Learned estimates of DFT results for possibly hypothetical materials

1. monoclinic Ca2HfWO6 (No. 14): ML-r2SCAN+U and HSE06 electronic permittivity 4.66
2. SrSeO4 (P21/c): ML-r2SCAN electronic permittivity by r2SCAN 2.87
3. monoclinic KTe2O2Cl7 (No. 15): ML-HSE06 electronic permittivity 3.52
4. monoclinic Ca2NiPaO6 (No. 12): ML-r2SCAN electronic permittivity by r2SCAN 5.80